Machine-learning estimates for possibly hypothetical materials.

When the actinium aluminum nitride Ac3AlN in Pm-3m is calculated with ML-GGA-PBEsol, the resistivity at 300 K is 44 μΩ cm. When ThMgCu4 intermetallic in P6/mmm is calculated with ML-r²SCAN, the resistivity at 300 K is 20 μΩ cm. We ran ML-r²SCAN on Na4Sr4Zn3Ag32Au5 in Cm and found that its resistivity at 300 K is 12 μΩ cm. When Ta5Fe9Rh6 intermetallic in C2/m is calculated with ML-r²SCAN, the resistivity at 300 K is 59 μΩ cm. We ran ML-r²SCAN on La4Pd12In intermetallic in R-3 and found that its resistivity at 300 K is 34 μΩ cm. We ran ML-r²SCAN on V3AuC2 in C2/m and found that its resistivity at 300 K is 49 μΩ cm. We ran ML-r²SCAN on La6Ga2Bi intermetallic in Immm and found that its resistivity at 300 K is 289 μΩ cm. When Er3Mg8Sc3Cu8 in R-3m is calculated with ML-r²SCAN, the resistivity at 300 K is 48 μΩ cm. We ran ML-GGA-PBEsol on RbCr2 intermetallic in Fd-3m and found that its resistivity at 300 K is 57 μΩ cm. When the titanium iron germanide TiFe6Ge in P4/mmm is calculated with ML-GGA-PBEsol, the resistivity at 300 K is 34 μΩ cm. We ran ML-r²SCAN on OsSn2 intermetallic in Cmce and found that its resistivity at 300 K is 52 μΩ cm. We ran ML-r²SCAN on Sc2RhIr intermetallic in Fm-3m and found that its resistivity at 300 K is 5 μΩ cm. When Cd3Fe9SSb2Se3 in Amm2 is calculated with ML-r²SCAN, the resistivity at 300 K is 117 μΩ cm. We ran ML-PBEsol + SOC on Pt5AlTa intermetallic in I-4m2 and found that its resistivity at 300 K is 30 μΩ cm. When the hafnium palladium antimonide Hf6PdSb2 in P-62m is calculated with ML-r²SCAN, the resistivity at 300 K is 45 μΩ cm. We ran ML-r²SCAN on Mg14MnAl intermetallic in Amm2 and found that its resistivity at 300 K is 14 μΩ cm.